Surrogate-model predictions

compound & symmetry & case & method & remark & result \\
\hline
hexagonal lanthanum oxide & - & pair made of a substitutional aluminum impurity at the lanthanum site and a substitutional tungsten impurity at the lanthanum site & estimated HSE06 & - & binding energy for Al_La[-] + W_La[3-] → (Al_La-W_La)[4-] (isolated defects minus complex) 0.24 eV \\
zinc-blende ZnSe & F-43m & pair made of a substitutional carbon impurity at the selenium site and the fluorine interstitial & estimated HSE06 & shallow levels aren't counted & (2-/3-) CTL above the VBM 1.73 eV \\